A fitted model's guesses (not first-principles results)

ML-r²SCAN run on PdSrTeO6 (No. 163) finished: vibrational free energy F_vib at T = 200 K = 60 meV atom⁻¹
ML-r2SCAN, of the electrons alone, at long wavelengths run on Mg2AcSmO5 (No. 5) finished: linear birefringence = 0.05
ML-r2SCAN shifted to the HSE06 gap run on Zr2HgNaF11 (No. 2) finished: n(589 nm) = 1.5
ML-r²SCAN run on Zn13ZrCaLi6O19 (No. 141) finished: mdh* = 3.4 m0